Output of a DFT surrogate for known or invented materials (not simulated directly)

## ScCuSi3Ir2Pt4 in P4/mmm
ML-r²SCAN results
rms electron group velocity at E_F: 5.4 ×10⁵ m/s

## Pt5ZnGa6 in No. 10
ML-r²SCAN results
rms electron group velocity at E_F: 9 ×10⁵ m/s

## MgSi2 in No. 62
ML-r²SCAN results
rms electron group velocity at E_F: 6.2 ×10⁵ m/s

## MnFe2AgPd2Au2 in C2
ML-r²SCAN results
rms electron group velocity at E_F: 5.2 ×10⁵ m/s

## Sc6C2AlSe3 in No. 35
ML-r²SCAN results
rms electron group velocity at E_F: 3.3 ×10⁵ m/s

## Ca3NpNb2N6 in No. 12
ML-r²SCAN results
rms electron group velocity at E_F: 3.3 ×10⁵ m/s

## Zr2Ti3PdGe4 in No. 115
ML-r²SCAN results
rms electron group velocity at E_F: 2.3 ×10⁵ m/s

## Ca6Ge2As3N in No. 85
ML-r²SCAN results
rms electron group velocity at E_F: 4.3 ×10⁵ m/s

## Zr4Ga4PtRh7 in P1
ML-r²SCAN results
rms electron group velocity at E_F: 3.6 ×10⁵ m/s

## La2Cu3AgP4 in No. 115
ML-r²SCAN results
rms electron group velocity at E_F: 6.8 ×10⁵ m/s

## PdAl2Ga4 in No. 12
ML-r²SCAN results
rms electron group velocity at E_F: 10 ×10⁵ m/s

## HgPdAsO6 in P-31c
ML-r²SCAN results
rms electron group velocity at E_F: 1.8 ×10⁵ m/s

## YbY56Zn2Ag14Rh7 in No. 12
ML-r²SCAN results
rms electron group velocity at E_F: 1.7 ×10⁵ m/s

## Ba6SrGa2 in No. 12
ML-r²SCAN results
rms electron group velocity at E_F: 2.4 ×10⁵ m/s

## In7Mo4Au in No. 2
ML-r²SCAN results
rms electron group velocity at E_F: 3.0 ×10⁵ m/s

## Cu2VF8 in No. 12
ML-r2SCAN+rVV10 results
rms electron group velocity at E_F: 2.1 ×10⁵ m/s